Estimates for ideal, clean interfaces

According to ML-predicted r2SCAN+rVV10, the cubic TbZn(110)/tetragonal BaO2(001) interface (remark: this method failed a lab check: work of separation) has a work of separation W_sep of 4.19 J/m².
According to ML-predicted r2SCAN+rVV10, the cubic V(110)/cubic HfRu(110) interface has a work of separation W_sep of 4.66 J/m².
At the ML-predicted r2SCAN+rVV10 level, the orthorhombic PtSi(011)/monoclinic Ca3V2O8(100) interface (remark: this method failed a lab check: work of separation) shows a work of separation W_sep of 1.7 J/m².
According to ML-predicted r2SCAN+rVV10, P4/mmm MnAl(001) on P4/nmm SrTiN2(001) (remark: this method failed a lab check: work of separation) has a work of separation W_sep of 1.67 J/m².
At the ML-predicted r2SCAN+rVV10 level, the orthorhombic V2C(110)/tetragonal Ta5Si3(110) interface shows a work of separation W_sep of 5.16 J/m².
According to ML-predicted r2SCAN+rVV10, R-3m KSmS2(10-14) on Fm-3m PbS(110) has a work of separation W_sep of 0.55 J/m².
At the ML-predicted r2SCAN+rVV10 level, the rhombohedral Pt2Te3(0001)/cubic GaAs(111)A interface (remark: this method failed a lab check: work of separation) shows a work of separation W_sep of 0.56 J/m².
According to ML-predicted r2SCAN+rVV10, Pnma GeSe(100) on C2/m Ga2O3(100) has a work of separation W_sep of 0.45 J/m².
According to ML-predicted r2SCAN+rVV10, the rhombohedral InSe(0001)/cubic PbS(100) interface has a work of separation W_sep of 0.27 J/m².
According to ML-predicted r2SCAN+rVV10, the cubic NdMg2(111)/hexagonal FeSn(0001) interface has a work of separation W_sep of 2.65 J/m².
According to ML-predicted r2SCAN+rVV10, P4/mmm PdHg(101) on Imm2 SrSi6N8(100) (remark: this method failed a lab check: work of separation) has a work of separation W_sep of 1.47 J/m².
According to ML-predicted r2SCAN+rVV10, the cubic Li(110)/orthorhombic BaAg2(011) interface has a work of separation W_sep of 0.95 J/m².
According to ML-predicted r2SCAN+rVV10, Ag(001) in contact with KCl(110) (rock salt type) (remark: this method failed a lab check: a work of adhesion's change between two substrates) has a work of separation W_sep of 0.44 J/m².
According to ML-predicted r2SCAN+rVV10, the tetragonal Cu2ZnGeTe4(100)/cubic CdSe(100) interface has a work of separation W_sep of 1.55 J/m².
At the ML-predicted r2SCAN+rVV10 level, the hexagonal Nb2GaC(0001)/tetragonal W2B(001) interface shows a work of separation W_sep of 5.71 J/m².
According to ML-predicted r2SCAN+rVV10, the trigonal BaZnO2(10-10)/tetragonal ZnSnAs2(101) interface has a work of separation W_sep of 0.91 J/m².